Learned estimates of DFT results for possibly hypothetical materials.

Crystal & Space group & Case & Theory & Remark & Result \\
\hline
a-Si30.4Hf4.9Sr2.7O39N22.9 & - & - & ML-r2SCAN & a learned potential made the glass & energy of formation -2.2 eV/atom \\
La2Tb3Ru2(211) surface & Fm-3m, No. 225 & - & ML-PBEsol & - & workfunction 2.8 eV \\
Ti0.7B0.3O1.85 in contact with monolayer tungsten disulfide & - & - & ML-r2SCAN with hybrid band edges & a learned potential made the glass; this method failed a lab check & conduction-band offset (Ti0.7B0.3O1.85 minus WS2) 0.3 eV \\
a-Ti20.4Hf16O45.2N18.4 & - & - & ML-r2SCAN with HSE06's shift & a learned potential made the glass; this method failed a lab check & estimated Tauc band gap 3.2 eV \\
Fe2Ga5 & P-3m1 & (0001) surface & an ML model of the study of adsorption in HSE06+D4 (starting from r2SCAN's structures) & - & adsorption energy of hydrogen from HSE06 with the D4 dispersion correction -0.5 eV \\
RbSn3Sb3 & P-1, No. 2 & V(Sn) defect & ML-HSE06 & further charges may be stable & (0/−) level relative to the valence band maximum 0.5 eV \\
Fr3Ag3As2 & R-3m, No. 166 & Ag(i) defect & ML-HSE06 & further charges may be stable & (+/0) level relative to the valence band maximum 1.5 eV \\
marcasite-type nickel diantimonide (010) on top of body-centered cubic sodium(110) & - & - & ML-r2SCAN+rVV10 & this method failed a lab check & work of separation W_sep 1.2 J/m² \\
sodium yttrium double sulfate & I-4, No. 82 & - & ML-r2SCAN+U and HSE06 & - & high-frequency dielectric constant ε_∞ 2.8 \\
RhAlO3 & P63/m, No. 176 & - & ML-r2SCAN+rVV10 & - & total (electronic + ionic) dielectric constant 8 \\
ilmenite-type SnCaO3 & - & neutral V(O) defect, O-rich growth conditions & ML-r2SCAN & - & formation enthalpy 4.7 eV \\
Th2VSi3W4C2 & P-1, No. 2 & - & ML-r2SCAN & - & bulk resistivity at room temperature 73 micro-ohm cm \\
Na4TaH6 & R-3c, No. 167 & - & ML-HSE06 & - & high-frequency dielectric constant ε_∞ 3.5 \\
C15H20N4 & C2/m, No. 12 & - & ML-HSE06 & - & estimated VBM–CBM gap 3.6 eV \\
PbLa6Te8 & Fm-3m, No. 225 & - & ML-r2SCAN+rVV10 & - & plasma frequency 2.5 eV \\
CsSr18Cu3Te2Rh9 & P-31m & - & ML-r2SCAN+rVV10 & - & bulk elastic modulus 29 GPa \\